# Values estimated by a neural network for known or invented materials

triclinic AgO8W2Y in P-1, triclinic, W(i) defect by ML-r2SCAN with HSE06 band edges (remark: further charges may be stable) -> transition level above valence band (0/-1) 2.58 eV
orthorhombic GePtSe in Pca21, orthorhombic, P(Se) defect by ML-r2SCAN with HSE06 band edges (remark: further charges may be stable) -> transition level above valence band (0/-1) 0.00 eV
triclinic Ca4N4Ti in P-1, triclinic, C(N) defect by ML-r2SCAN with HSE06 band edges (remark: further charges may be stable) -> transition level above valence band (0/-1) 1.36 eV
YScSe3 in C2/m, Mg on Sc's site by ML-HSE06 hybrid DFT (remark: further charges may be stable) -> transition level above valence band (0/-1) 0.00 eV
tetragonal Al2CdTe4 in I-4, tetragonal, In(Cd) defect by ML-DD-RSH-CAM (remark: further charges may be stable) -> transition level above valence band (0/-1) 2.14 eV
tetragonal MgSb2 in I4122, tetragonal, Ge(Sb) defect by ML-DD-RSH-CAM (remark: further charges may be stable) -> transition level above valence band (0/-1) 0.28 eV
trigonal ordered MgSe0.5S0.5 in P3m1, trigonal, N(S) defect by ML-r2SCAN with HSE06 band edges (remark: further charges may be stable) -> transition level above valence band (0/-1) 1.00 eV
tetragonal InPS4 in I-4, tetragonal, V(S) defect by ML-r2SCAN+rVV10 with HSE06 band edges (remark: further charges may be stable) -> transition level above valence band (0/-1) 2.46 eV
tetragonal Cd2NaTe4Tl in I-42m, tetragonal, N(Te) defect by ML-r2SCAN+rVV10 with HSE06 band edges (remark: further charges may be stable) -> transition level above valence band (0/-1) 0.25 eV
tetragonal AsBaFZn in P4/nmm, tetragonal, C(As) defect by ML-DD-RSH-CAM (remark: further charges may be stable) -> transition level above valence band (0/-1) 0.81 eV
rhombohedral CsO2Tl in R-3m, rhombohedral, C(O) defect by ML-r2SCAN with HSE06 band edges (remark: further charges may be stable) -> transition level above valence band (0/-1) 1.95 eV
orthorhombic MgS3Zn2 in Imm2, orthorhombic, S(Zn) defect by ML-r2SCAN with HSE06 band edges (remark: further charges may be stable) -> transition level above valence band (0/-1) 2.04 eV